A fitted model's guesses for known or invented materials (not simulated directly).

BaFeP2Rh (I-4m2)
functional: ML-r2SCAN
ħω_p: 2.36 eV

amorphous Zn58Ga22In20 oxide
functional: ML-r²SCAN+rVV10
remark: a learned potential made the glass
E_form: -1.70 eV atom⁻¹

Ca (P6/mmm), In as a dilute alloying solute
functional: ML-r2SCAN
solution energy referenced to the solute's elemental chemical potential: -0.94 eV

a-ZrO2 with a ScTi overlayer
functional: ML-r2SCAN
remark: a learned potential made the glass
work of adhesion W_ad for rigid separation: 4.91 J m-2

Zr3MnZn2 (Cmmm)
functional: ML-r2SCAN
ħω_p: 2.84 eV

a-Sn0.64Zn0.3Hf0.06O1.7
functional: ML-r²SCAN+rVV10
remark: a learned potential made the glass
E: 123 GPa

Al0.0625Ga0.9375N/In0.125Al0.6875Ga0.1875N on GaN(0001)
functional: ML-HSE06 + spin-orbit coupling
remark: this method failed a lab check
ΔE_c (second layer relative to the first layer): 0.33 eV

Ba2S4SnSr (Imma), 300 K
functional: ML-r²SCAN+rVV10
lattice thermal conductivity κ_pure of isotopically pure material: 1.39 W/mK

TaNi2TeSe in bilayer form
functional: ML-r²SCAN+rVV10
remark: this method failed a lab check
work of separation: 0.366 J m-2

Ti2InN (P63/mmc), neutral N vacancy, N-rich
functional: ML-r²SCANh
ΔE_f: 4.74 eV

S3Sc2 (Fddd), point defect V_S
functional: ML-r²SCAN with HSE06 band edges
remark: further charges may be stable
(0/+) charge transition level above the VBM: 1.96 eV

SrScSb (Pnma)
functional: ML-r²SCAN+rVV10
shear modulus μ: 26.9 GPa

Ba3O9Te2 (P63/mmc), point defect Lu_Ba, optimal growth conditions for forming the defect
functional: ML-r²SCAN with HSE06 band edges
remark: further charges may be stable
formation energy (E_F = E_g/2): 2.03 eV

VGe2 in contact with AlGaN2(000-1)
functional: ML-r²SCAN with HSE06 band edges
remark: this method failed a lab check
electron Schottky barrier: 1.69 eV

CoIr5Ni2 (P-4m2), (114) face
functional: ML-r2SCAN
work function φ: 5.30 eV

Al0.125Ga0.875As0.5625P0.4375/In0.375Al0.625As0.6875P0.3125 on Al0.8125Ga0.1875P(001)
functional: ML-HSE06 + spin-orbit coupling
remark: this method failed a lab check
ΔE_c (second layer relative to the first layer): -0.45 eV

K2La3GaTe3O6 (Cm), (201) surface
functional: ML-r²SCAN+rVV10
E_surf: 0.61 J m-2

La2MoO7Sr (P21)
functional: ML-r2SCAN
hole effective mass: 6.4 m₀

Co2GeZr5 (I4/mcm), (100) face
functional: ML-r2SCAN
work function φ: 3.68 eV

AsBMg4Se4 (P63mc)
functional: ML-r²SCAN+rVV10
formation energy from the elements: -1.03 eV atom⁻¹

Br4Cs3Tl (P2/c)
functional: ML-r²SCAN+rVV10
electron effective mass: 0.74 m₀

CuAlSe2(110) covered by InGaO3(10-12), coincidence cell 3
functional: ML-r²SCAN+rVV10
remark: this method failed a lab check
work of separation: 1.39 J m-2

amorphous carbon-hydrogen (46 at.% C and 54 at.% H, 2.156 g/cc)
functional: ML-r²SCAN+rVV10
remark: a learned potential made the glass
E_form: 0.12 eV atom⁻¹

Au3Al on amorphous SiO2
functional: ML-r2SCAN
remark: a learned potential made the glass; this method failed a lab check
metal gate effective work function: 4.40 eV

Y(0001)/GaN(10−10)
functional: ML-r²SCAN+rVV10 with HSE06 band edges
electron Schottky barrier: 0.96 eV

amorphous S65Al29Ti6 oxynitride with 17% N
functional: ML-r2SCAN
remark: a learned potential made the glass
E_form: -2.19 eV atom⁻¹

Hf2Na3O (P4132), Hf–Na antisite pair, charge: 0
functional: ML-r2SCAN
site-exchange energy for two neighboring atoms: 1.86 eV

GeLaTe3 (P-31m)
functional: ML-r²SCAN+rVV10
remark: without LO-TO splitting
highest-frequency Γ mode without LO–TO splitting: 272 cm-1

AlKS2 (I-42d), point defect V_Al
functional: ML-HSE06
remark: further charges may be stable
(0/+) charge transition level above the VBM: 1.53 eV

FeCo2Si on GaN(0001)
functional: ML-r2SCAN
interfacial energy: 2.89 J m-2

Gd8Ta7Ti8NbO48 (P21/c)
functional: ML-r2SCAN
formation energy from the elements: -3.44 eV atom⁻¹

GaMoO4Zn (Imma), 300 K
functional: ML-r²SCAN+U
lattice thermal conductivity κ_pure of isotopically pure material: 25.8 W/mK